A fitted model's guesses for known or invented materials (not first-principles results).

an ML model of a dielectric-dependent hybrid with spin–orbit coupling gives the junction between Sr$_{0.5}$Ca$_{0.5}$SnO$_{3}$ and Ba$_{0.5}$Ca$_{0.5}$SnO$_{3}$ on a (001) GdScO$_{3}$ substrate (remark: this method failed a lab check) a band offset CBM(Ba$_{0.5}$Ca$_{0.5}$SnO$_{3}$) − CBM(Sr$_{0.5}$Ca$_{0.5}$SnO$_{3}$) of -0.51 eV.
an ML model of a dielectric-dependent hybrid with spin–orbit coupling gives the junction between KNbO$_{3}$ and Sr$_{0.5}$Pb$_{0.5}$HfO$_{3}$ on a (001) KTa$_{0.5}$Sb$_{0.5}$O$_{3}$ substrate (remark: this method failed a lab check) a band offset CBM(Sr$_{0.5}$Pb$_{0.5}$HfO$_{3}$) − CBM(KNbO$_{3}$) of 1.82 eV.
an ML model of a dielectric-dependent hybrid with spin–orbit coupling gives the junction between β-Al$_{1.25}$In$_{0.25}$Ga$_{0.5}$O$_{3}$ and β-Al$_{1.25}$Ga$_{0.75}$O$_{3}$ on a (010) β-In$_{0.5}$Ga$_{1.5}$O$_{3}$ substrate (remark: this method failed a lab check) a band offset CBM(β-Al$_{1.25}$Ga$_{0.75}$O$_{3}$) − CBM(β-Al$_{1.25}$In$_{0.25}$Ga$_{0.5}$O$_{3}$) of 0.44 eV.
an ML model of a dielectric-dependent hybrid with spin–orbit coupling gives the junction between β-Al$_{0.75}$Ga$_{1.25}$O$_{3}$ and β-Al$_{1.5}$In$_{0.25}$Ga$_{0.25}$O$_{3}$ on a (001) β-Al$_{1.25}$In$_{0.5}$Ga$_{0.25}$O$_{3}$ substrate (remark: this method failed a lab check) a band offset CBM(β-Al$_{1.5}$In$_{0.25}$Ga$_{0.25}$O$_{3}$) − CBM(β-Al$_{0.75}$Ga$_{1.25}$O$_{3}$) of 0.24 eV.
an ML model of a dielectric-dependent hybrid with spin–orbit coupling predicts that KTaO3/SrHf0.25Sn0.75O3 on LaAl0.5Lu0.5O3(001) (remark: this method failed a lab check) has a band offset CBM(SrHf$_{0.25}$Sn$_{0.75}$O$_{3}$) − CBM(KTaO$_{3}$) of 1.31 eV.
an ML model of a dielectric-dependent hybrid with spin–orbit coupling predicts that β-In0.5Ga1.5O3/β-Al0.5Ga1.5O3 on β-Al0.5In0.25Ga1.25O3(−201) (remark: this method failed a lab check) has a band offset CBM(β-Al$_{0.5}$Ga$_{1.5}$O$_{3}$) − CBM(β-In$_{0.5}$Ga$_{1.5}$O$_{3}$) of 0.45 eV.
an ML model of a dielectric-dependent hybrid with spin–orbit coupling gives the junction between SrZrO$_{3}$ and NaTaO$_{3}$ on a (001) CaZr$_{0.5}$Ge$_{0.5}$O$_{3}$ substrate (remark: this method failed a lab check) a band offset CBM(NaTaO$_{3}$) − CBM(SrZrO$_{3}$) of -1.39 eV.
an ML model of a dielectric-dependent hybrid with spin–orbit coupling predicts that the junction between β-AlGaO$_{3}$ and β-Al$_{1.5}$Ga$_{0.5}$O$_{3}$ on a ($\bar{2}$01) β-AlGaO$_{3}$ substrate (remark: this method failed a lab check) has a band offset CBM(β-Al$_{1.5}$Ga$_{0.5}$O$_{3}$) − CBM(β-AlGaO$_{3}$) of 0.40 eV.